Estimates for ideal, clean interfaces

orthorhombic Sr2Nb2O7(010) covered by orthorhombic Cr3C2(100) | ML-predicted r2SCAN+rVV10 (remark: this method failed a lab check: work of separation) | ideal work of separation (W_sep): 1.85 J m⁻²
Pbcn Mo2C(101) on P63/mmc Ru2B3(10-12) | ML-predicted r2SCAN+rVV10 | ideal work of separation (W_sep): 4.87 J m⁻²